{"compound": "Tb4Cd7Ag", "space_group": "P6/mmm", "method": "ML-r²SCAN", "ħω_p [eV]": 3.57}